# Learned estimates of DFT results for real and hypothetical materials

Calculations on cubic lithium sulfide (111) covered by tetragonal Hf3Te2(001) with ML-r²SCAN+rVV10 with HSE06 band edges (remark: this method failed a lab check) yield an electron barrier of 3.23 eV.

Calculations on orthorhombic disilicon dinitride oxide (010) covered by tungsten(110) (Im-3m) with ML-r²SCAN+rVV10 with HSE06 band edges (remark: this method failed a lab check) yield an electron barrier of 3.78 eV.